About these data: all values are estimated by a machine-learned model of the named method and are neither calculated nor measured. Some random noise has been added.

ML-predicted HSE pairing energy for neutral defects (positive means attraction) for a zirconium interstitial defect next to a tungsten-on-cerium substitution in ceria (CeO2) (Fm-3m, no. 225): 1.09 eV.
For reference, the ML-predicted HSE sequential binding energy (energy with which the preformed neutral cluster holds one further neutral interstitial) for the B interstitial bound to the Ga2V complex in α-germanium is 5.4 eV.
For a system consisting of an interface holding 7.1 atoms of Si per square nanometre between ruthenium (0001) and strontium oxide (110) (remark: this method failed a lab check: a work of adhesion's change between two substrates), the ML-predicted r²SCAN+rVV10 relaxed film-substrate work of separation is 2.54 J m⁻².
What does ML-predicted r²SCAN+rVV10 give for the separation energy per unit area (after relaxation, impurity kept on the side that minimizes the energy) of the silver (111)/Ta-terminated ε-TaN-structured tantalum nitride (0001) boundary decorated with 7.5 C atoms per square nanometre (remark: this method has passed no lab check, and failed one on pairs that react)? 2.1 J m⁻².
If you need the binding energy (neutral pair from neutral constituents, positive means attraction) for a Br<sub>Si</sub>-Cu<sub>i</sub> pair in zinc-blende Si<sub>0.5</sub>Ge<sub>0.5</sub> (ordered alloy), ML-predicted HSE gives about 1.7 eV.
In the case of the lead (111)/B-terminated tantalum diboride (0001) stack with 0.57 ML of N between the layers (remark: not checked against measurements), the relaxed work of adhesion from ML-predicted r²SCAN is 0.9 J m⁻².
Property: interfacial work of separation (both surfaces relaxed, impurity retained by the one that binds it more strongly); system: ruthenium diboride (110) covered first with a sheet density of 8.2e14 N atoms per cm² and then with lead (111) (remark: this method has passed no lab check, and failed one on pairs that react); ML-predicted r²SCAN+rVV10 value: 1.2 J m⁻².
Evaluating the film-substrate work of separation (including relaxation, with the impurity remaining on the surface where it is more stable) for the tin (100)/lithium phosphate (110) interface with Si impurities at 1.4e15 cm⁻² (remark: not checked against measurements) with ML-predicted r²SCAN gives 0.3 J m⁻².
We consider the Ru interstitial where niobium-germanium meets silicon (001) (remark: an idealized interface), for which the ML-predicted r²SCAN segregation energy (dopant energy at the best interface site minus that inside the semiconductor) is -2.7 eV.
As for the complex formed by oxygen substituting for germanium and the fluorine interstitial (O_Ge–Fᵢ) in zinc-blende Si₀.₅Ge₀.₅ (chemically ordered alloy), the binding energy (positive if they attract) (between neutral defects) with ML-predicted HSE comes out at 2.6 eV.
